Estimates, from a fitted model

# ML-estimated Youngs modulus [gigapascals]; ML-estimated Debye temperature θ_D [kelvin]; ML-estimated fusion temperature [K]
BaCa4Cu2P4: 90, 363, 1545
HfNbTaScZrC5: 420, 590, 3214
SiCaZn (space group P63/mmc): 100, 401, 1327
La4FeGa10.3Ge1.7 (space group Im-3m): 120, 300, 1278
ScPtBN: 220, 410, 1911
Lu4CO8: 160, 374, 2181
TiGa0.16Si1.84 (space group Cmcm): 250, 663, 1695
Ir0.9Rh0.1 (space group P6_3/mmc): 510, 411, 2545
Fe3.76Ge0.24N0.95: 170, 362, 1302
Al(FeGe)2: 180, 439, 1239
Nb2GeSe (space group P6_3/mmc): 180, 337, 1785
Zr3AlN2: 260, 509, 2364
Ti4Si3C: 280, 669, 2227
Ge0.863Cu0.137: 90, 312, 610
V2MoGe4: 250, 461, 1550
Ti3GaCN: 310, 655, 2283
Dy2CoGe2: 150, 326, 1758
Bi0.2In1.8Te3: 33, 157, 918
Ba(FeSn)2: 70, 228, 1320
MgTiRu: 140, 364, 1444
Al0.8Co6.26B0.06W0.88: 270, 450, 1525
LiTbGe: 110, 342, 1660
ReHg2: 110, 181, 1110
CrFeGe: 160, 385, 1371
Zr2H3C3O2: 90, 420, 1124
Cr2I: 50, 206, 1331
Ti0.6Cr0.4B2: 550, 1080, 2794
LiAl4: 72, 448, 878
Eu2SiO5: 150, 399, 2029
MnTl: 66, 183, 994
NaAg3(RhP3)2: 120, 312, 1197
P2RuO7: 90, 419, 1135